These calculated values have been blurred a little, so none is exact

approximate HSE06 predicts that the Fe-on-Ga substitution directly beside Be at a site normally held by Ga in β-Ga2O3 has a reaction energy gain for Be_Ga(0) + Fe_Ga(0) → Be_Ga–Fe_Ga(0) of 0.13 eV.
approximate HSE06 gives Ti at a site normally held by In next to one Ge atom in place of a host In atom in bixbyite In2O3 [Ia-3] a binding energy evaluated at mid-gap of -0.31 eV.